Learned estimates of DFT results (not first-principles results):

* vacancy-ordered double perovskite Cs2ZrCl6(111) deposited on rhombohedral Sr3P2O8(0001): ML-r2SCAN+rVV10 with HSE06 band edges ΔEv (Cs2ZrCl6 relative to Sr3P2O8) -2.1 eV